Surrogate-model predictions

Crystal  Space group  Case  Theory  Result
wurtzite AlN  -  Ni atom at an interstitial site, q = +1  ML-estimated r2SCAN  migration barrier 1.01 eV
tetragonal ZrO2  -  Ta on interstitial sites, q = +5  ML-r2SCAN  migration barrier 2.43 eV
Al2O3  R-3c  Pd on interstitial sites in the +4 charge state, corundum  ML-predicted r2SCAN  diffusion barrier 4.3 eV
AlAs  F-43m  interstitially diffusing Au, q = -1, zinc-blende  ML-predicted r2SCAN  migration barrier 0.72 eV
BeO  -  +2 state of mobile interstitial W, wurtzite  surrogate HSE06  migration barrier 2.14 eV
Hf0.5Zr0.5O2 in hafnia's polar orthorhombic form, with Hf and Zr in alternate (001) planes  -  0 state of interstitial S  ML-predicted r2SCAN  migration barrier 0.87 eV
GaAs  F-43m  +2 state of Cu on interstitial sites, zinc-blende  ML-HSE06  energy barrier for diffusion (excluding formation) 0.41 eV
Y3Al5O12  Ia-3d  Ru migration by the interstitial mechanism, garnet, charge +1  ML-r2SCAN  activation energy for migration 0.94 eV
Cu2O  Pn-3m  interstitial molybdenum diffusion, cuprite, charge +4  ML-estimated r2SCAN  migration barrier 1.11 eV
Sc2O3  Ia-3  migration of interstitial Fe, bixbyite, charge +1  estimated r2SCAN  hopping barrier for long-range diffusion 1 eV
SiC  F-43m  Cl migration by the vacancy mechanism, 3C, on Si's site, paired with a vacancy of Si, charge +1  surrogate HSE06  migration energy 5.83 eV
YOF  -  Li_Y with a neighbouring V_Y in charge state -5, rhombohedral  ML-HSE06  energy barrier for diffusion (excluding formation) 2.42 eV
β-Ga2O3  -  Sr_Ga–V_Ga complex [-4]  ML-predicted r2SCAN  long-range migration barrier 2.27 eV
NiSi2  -  Sb on Si moving with a neighbouring V_Si, fluorite-type  estimated r2SCAN  activation energy for migration 1.71 eV
zircon, ZrSiO4  -  Ge interstitial with charge +4  ML-predicted HSE06  energy barrier for diffusion (excluding formation) 1.09 eV
YF3  -  S on the F site paired with a F vacancy carrying total charge 0, orthorhombic  surrogate r2SCAN  migration energy 1.19 eV